# Machine-learning estimates (not first-principles results)

Calculations on ScB2(10−11) covered by Sc(0001) with ML-r2SCAN+rVV10 (remark: this method failed a lab check) yield a reversible work per unit area to separate the interface into two free surfaces of 3.22 J m-2.
Calculations on BAsSe3 (space group P21/c) (for T = 300 K) with ML-r2SCAN+rVV10 yield a lattice thermal conductivity without isotope scattering of 1.24 W/m-K.
Calculations on Sr and Pt on each other's sites in SrPtN (space group P4/mmm) (charge: 0) with ML-r2SCAN yield a formation energy of a pair of neighbouring anti-site defects of 4.99 eV.
Calculations on In0.875Ga0.125P/Cd0.8125Mg0.1875S0.4375Se0.5625 on InP(001) with ML-HSE06 + SOC (remark: this method failed a lab check) yield a ΔE_v (first layer relative to the second layer) of 0.70 eV.
With ML-r2SCAN, we obtain for Mg4MnCN (space group P3) a plasma frequency ω_p of 2.91 eV.
Calculations on SrMgGa3 (space group Cmcm) with ML-r2SCAN yield a plasma frequency ω_p of 4.29 eV.
With ML-HSE06, we obtain for Zn on Ca's site in CaAlRhO4 (space group Pnma) (remark: further charges may be stable) a trap level E_t − E_v (0/+) of 0.27 eV.
With ML-r2SCAN+rVV10 with HSE06 band edges, we obtain for the zinc-blende AlSb(100)/orthorhombic SiS2(010) heterojunction, coincidence cell 2 a ΔE_v (film relative to the substrate) of 2.65 eV.
Calculations on Ba4GdCo3O12 (1 1 0) (space group Cm) (from the bulk band edges) with ML-r2SCAN+U yield an IP of 4.10 eV.
With an ML model of a learned potential, we obtain for Ge0.09Sb0.08Te0.51Se0.32 glass a dens. of 5.18 g/cc.
With ML-HSE06, we obtain for Tl6Ga5Fe5O18 (space group C2/c) an estimated band gap of 3.11 eV.
Calculations on LaAl8MoOs4Pd4 (space group P4/mmm) with ML-r2SCAN, quasi-harmonic to first order yield a r2SCAN-calculated average linear thermal expansivity at T = 300 K of 8.1 ×10⁻⁶ K⁻¹.